Estimates from a network trained on simulations for possibly hypothetical materials (not first-principles results)

ML-r2SCAN run on scandium rhenium nitride (ScRe3N6) [No. 182], neutral vacancy on the N sublattice, μ_N at the N-rich limit finished: defect formation energy = 2.04 eV
ML-r2SCAN run on In (indium metal) [No. 139], Y in dilute solid solution finished: impurity solution energy relative to its pure element = -1.50 eV
ML-HSE06 run on strontium copper tungsten oxide (SrCuW2O8) [No. 2] finished: heat of formation = -2.14 eV/atom
ML-HSE06 run on Ag2CdGeO2Se2(001) [No. 10], from the bulk band edges finished: VBM depth below vacuum = 5.68 eV